Surrogate-model predictions

crystal; theory; remark; result
tetragonal Nb4O5(100) on an orthorhombic BaZnF4(010) substrate; estimated r2SCAN+rVV10; this method failed a lab check: work of separation; work of separation per unit area 1 J/m2
cubic HoTl(110) on a rhombohedral RbNdSe2(10-14) substrate; estimated r2SCAN+rVV10; this method failed a lab check: work of separation; work of separation per unit area 0.9 J/m2
L12 ThRh3(100) on an orthorhombic InOF(101) substrate; estimated r2SCAN+rVV10; this method failed a lab check: work of separation; work of separation per unit area 2.1 J/m2
cubic CaSe(100) on a cubic LiCl(100) substrate; estimated r2SCAN+rVV10; -; work of separation per unit area 0.3 J/m2
cubic Ni3Ge(100) on a t-ZrO2(101) substrate; estimated r2SCAN+rVV10; this method failed a lab check: work of separation; work of separation per unit area 1.9 J/m2
cubic LuPd(110) on a monoclinic Nb2O5(111) substrate; estimated r2SCAN+rVV10; this method failed a lab check: work of separation; work of separation per unit area 2.5 J/m2
tetragonal Ta2Ni(110) on an orthorhombic OsP2(101) substrate; estimated r2SCAN+rVV10; this method failed a lab check: work of separation; work of separation per unit area 4.7 J/m2
Fm-3m PaN(100) on Pm-3m FeRh(100); estimated r2SCAN+rVV10; -; work of separation per unit area 3.2 J/m2
rhombohedral RbDyO2(0001) on a cubic spinel ZnAl2S4(111) substrate; estimated r2SCAN+rVV10; -; work of separation per unit area 0.8 J/m2
Fm-3m InTe(111) on F-43m BeSe(110); estimated r2SCAN+rVV10; this method failed a lab check: work of separation; work of separation per unit area 0.4 J/m2
Ti-terminated CaTiO3(010)/Pd(111) interface; estimated r2SCAN+rVV10; this method failed a lab check: a work of adhesion's change between two substrates; interface separation energy 1.3 J/m2
α-CaF2(111) on a cubic SnTe(111) substrate; estimated r2SCAN+rVV10; -; work of separation per unit area 0.2 J/m2